Compound & Theory & Remark & Work of separation W_sep [J m-2] \\
\hline
Cu3Au(111)/TiN(110) & ML-r2SCAN+rVV10 & this method failed a lab check & 2.6 \\
Pd(001)/IrSi(010) & ML-r2SCAN+rVV10 & this method failed a lab check & 4.2 \\